## BaNbSbO6 (space group No. 163), Hf_Nb center, in the growth environment that most promotes this defect
ML-r2SCAN with HSE06 band edges results
remark: further charges may be stable
formation energy with Fermi level in mid gap: 0.3 eV

## NiAl(110) on PbWO4(101) (scheelite structure)
ML-r2SCAN+rVV10 with HSE06 band edges results
electron barrier: 1.7 eV